Formula  Method  Remark  Ideal work of separation [J m-2]
Ga(010)/Hf-terminated SrHfO₃(010) (orthorhombic perovskite type)  ML-r2SCAN+rVV10  this method failed a lab check  0.95
Ru(0001) on PdSi(011) (MnP structure)  ML-r2SCAN+rVV10  this method failed a lab check  3.82
Ir(111) on Si-ended RuSi(111) (caesium chloride structure)  ML-r2SCAN+rVV10  this method failed a lab check  3.91
Au(111) on Ti-ended Ti2SnC(0001) (211 MAX structure)  ML-r2SCAN+rVV10  this method failed a lab check  4.35
Cu(001)/Li₂O(110) (antifluorite type)  ML-r2SCAN+rVV10  this method failed a lab check  1.11
Sn(100)/O-terminated PtCoO₂(0001) (delafossite type)  ML-r2SCAN+rVV10  this method failed a lab check  2.40
Rh(111)/Zr-terminated Zr₂SnC(0001) (211 MAX type)  ML-r2SCAN+rVV10  this method failed a lab check  5.62
RuAl(110)/VN(001) (rock salt type)  ML-r2SCAN+rVV10  this method failed a lab check  2.50
Pt(111) on LaB6(111) (calcium hexaboride structure)  ML-r2SCAN+rVV10  this method failed a lab check  3.13
AgMg(110)/ZrO₂(1̄11) (baddeleyite structure)  ML-r2SCAN+rVV10  this method failed a lab check  1.09
Os(0001)/Li₂O(111) (antifluorite type)  ML-r2SCAN+rVV10  this method failed a lab check  0.68
Cu(111)/HfGeO₄(112) (scheelite type)  ML-r2SCAN+rVV10  this method failed a lab check  1.57
NiAl(110)/Ti-terminated TiB₂(0001) (aluminium diboride type)  ML-r2SCAN+rVV10  this method failed a lab check  4.39
Ca(111)/Ti-terminated Ti₂AlC(0001) (211 MAX type)  ML-r2SCAN+rVV10  this method failed a lab check  2.16
Mo(110)/WC-terminated W₂C(110) (ζ-Fe2N type)  ML-r2SCAN+rVV10  this method failed a lab check  5.04
CuAu(101)/Y₂Si₂O₇(111) (thortveitite type)  ML-r2SCAN+rVV10  this method failed a lab check  0.77
CoAl(110) on Sr-ended SrHfO3(101) (orthorhombic perovskite structure)  ML-r2SCAN+rVV10  this method failed a lab check  1.21
Cd(0001) on Ta2C(01−12) (anti-CdI2 structure)  ML-r2SCAN+rVV10  this method failed a lab check  2.52
Ag(111)/MgSiN₂(100) (β-NaFeO2 type)  ML-r2SCAN+rVV10  this method failed a lab check  1.32
Cu(001)/Ti-terminated Ti₅Si₃(101̄1) (Mn5Si3 type)  ML-r2SCAN+rVV10  this method failed a lab check  3.40
Ag(111)/Li-terminated LiAlO₂(101) (γ-LiAlO2 type)  ML-r2SCAN+rVV10  this method failed a lab check  0.53
Sb(0001)/PdCoO₂(011̄2) (delafossite type)  ML-r2SCAN+rVV10  this method failed a lab check  0.84
Mo(110)/La₂SiO₅(100) (X1 oxyorthosilicate type)  ML-r2SCAN+rVV10  this method failed a lab check  1.32
CuPd(110)/LaInO₃(001) (orthorhombic perovskite type)  ML-r2SCAN+rVV10  this method failed a lab check  1.60
Cu(111)/CaTiO₃(100) (orthorhombic perovskite type)  ML-r2SCAN+rVV10  this method failed a lab check  0.92
K(110) on YF3(010) (β-YF3 structure)  ML-r2SCAN+rVV10  this method failed a lab check  0.24
Mo(110)/Sr-terminated SrSnO₃(010) (orthorhombic perovskite type)  ML-r2SCAN+rVV10  this method failed a lab check  1.14
Ga(010)/Sr-terminated SrMoO₃(001) (cubic perovskite type)  ML-r2SCAN+rVV10  this method failed a lab check  1.13
Os(0001)/MoB₂(101̄4) (rhombohedral MoB₂ type)  ML-r2SCAN+rVV10  this method failed a lab check  4.35
NiAl(110)/PtSi(011) (MnP type)  ML-r2SCAN+rVV10  this method failed a lab check  2.53
AgMg(110) on GaPO4(01−12) (berlinite structure)  ML-r2SCAN+rVV10  this method failed a lab check  1.35
W(110)/LiGaO₂(010) (β-NaFeO2 type)  ML-r2SCAN+rVV10  this method failed a lab check  2.16